Compound & Symmetry & Case & Theory & Remark & Result \\
\hline
AuRu$_{9}$Ir$_{14}$Sn$_{7}$Ga$_{28}$Hf$_{3}$ & Pm, monoclinic & - & ML-DFT-r2SCAN & - & estimated band gap 0.00 eV \\
amorphous W–Co–Sr (47 at.% W, 37 at.% Co and 16 at.% Sr) & - & - & ML-DFT-r2SCAN & a learned potential made the glass; the modulus is about 15% above a fully relaxed glass's & Young's modulus E 84 GPa \\
Ga$_{2}$Cs$_{3}$I$_{3}$O$_{15}$ & P$\bar{4}$m2, tetragonal & vacancy on the O sublattice & ML-DFT-HSE06 & further charges may be stable & charge-state transition level (+/0) referenced to the VBM 1.29 eV \\
C$_{22}$H$_{22}$SbBr$_{4}$Se$_{6}$ & P$\bar{1}$, triclinic & - & ML-r2SCAN+rVV10 & - & electron effective mass m* 3.1 m_0 \\
Ta$_{5}$FeO$_{14}$ & C2/m, monoclinic & - & ML-DFT-r2SCAN & - & elastic shear modulus 83 GPa \\
amorphous Fe56Al44 at 2.986 g/cm³ & - & - & ML-DFT-r2SCAN & a learned potential made the glass & static relative permittivity 15.0 \\
amorphous B66N24H10 at 2.924 g/cm³ & - & - & ML-r2SCAN+rVV10 & a learned potential made the glass & Young's modulus E 541 GPa \\
hafnium disulfide (HfS$_{2}$) & P$\bar{3}$m1, trigonal & F-for-S substitution, under the most favorable growth conditions for the defect & ML-r2SCAN+rVV10 with HSE06 band edges & further charges may be stable & formation energy for E$_{F}$ in the middle of the band gap 0.22 eV \\
amorphous Sb16Se84 & - & - & an ML model of a learned potential & - & specific mass 4.61 g/cc \\
GaCuPd$_{6}$(111) surface & P4/mmm, tetragonal & - & ML-DFT-r2SCAN & - & E$_{ads}$ of HCOO (r2SCAN) -1.28 eV \\
amorphous boron hafnium titanium oxide (Hf/(B+Hf+Ti) = 0.26, Ti/(B+Hf+Ti) = 0.13) & - & - & ML-r2SCAN with HSE06's shift & a learned potential made the glass; this method failed a lab check & estimated optical band gap (Tauc) 4.48 eV \\
amorphous SiPON (17.1 at.% Si, 15.8 at.% P, 53.7 at.% O and 13.4 at.% N) & - & - & ML-r2SCAN+rVV10 & a learned potential made the glass & Young's modulus E 81 GPa \\